Estimates, from a fitted model

For each compound: ML-estimated elastic constant c12 [gigapascals]; ML-estimated linear thermal expansion coefficient [10⁻⁶/K]
Sr2Li2Zn3Si3 26.4, 17
Sc0.95Gd0.05 39.5, 10
KSc3H8N6 30.2, 15
Mo3Sb5.29Te1.71 72, 10
Rb3HI3Cl 9.3, 41
KLi5PbSeO8 39.7, 22
K4Cl2O 7.2, 30
FeAlCu2 120, 16